# ML estimates (not calculations)

With ML-r²SCAN+U+rVV10, we obtain for Cs2Na4CePr6Cl24 [P21/c] an electron effective mass of 16.0 m_e. Calculations on Cd2LaGe2As4P [No. 5] with ML-r²SCAN yield an isotopically pure average lattice thermal conductivity at 300 K (r2SCAN, BTE) of 1.84 W/m-K. With ML-r²SCAN+rVV10 with HSE06 band edges, we obtain for LiAlSi (100) [F-43m]/germanium selenide (100) [Pnma] a band offset VBM(LiAlSi) − VBM(GeSe) of 0.64 eV. Calculations on Rb2Zn3SiAs4 [C222] with ML-r²SCAN+rVV10 yield a G-modulus of 21.3 GPa. With ML-r²SCAN, we obtain for the (010) surface of Pb2V2O7 [P-1] an ionization potential of 6.86 eV. Calculations on Rb4Ba8Cu9N18O24 [R-3] with ML-r²SCAN+U+rVV10 yield a formation energy per atom of -1.23 eV atom⁻¹. With ML-r²SCAN with HSE06's shift, we obtain for amorphous Si0.33Zn0.29P0.24Ta0.14O1.9 (remark: a learned potential made the glass; this method failed a lab check) an estimated Tauc bandgap E_g of 5.36 eV. Calculations on Fd-3m Co3O4(111) on Fm-3m Au(111) with ML-r²SCAN+rVV10 (remark: this method failed a lab check) yield a work of separation (WoS) of 1.75 J m⁻². With ML-r²SCAN+rVV10, we obtain for the dilute limit of Ir doping in rhodium [No. 64] a dissolution energy from the elemental solute of 0.01 eV. Calculations on amorphous Zn0.51Ga0.27In0.14Sn0.08O1.29 with ML-r²SCAN+rVV10 (remark: a learned potential made the glass) yield an elastic modulus (E) of 103 GPa. Calculations on Ga7SbPd3Pt10 [No. 146] with ML-r²SCAN yield a formation energy per atom of -0.57 eV atom⁻¹. With ML-r²SCAN, we obtain for the (01-12) facet of ScGa5O6H6F12 [No. 147] an ionization potential of 8.38 eV.